{"compound": "CaSeO4", "space_group": "P21/c", "system": "at 300 K", "method": "ML-r2SCAN meta-GGA", "isotope-pure lattice thermal conductivity (LTC) [W/m·K]": 1.64}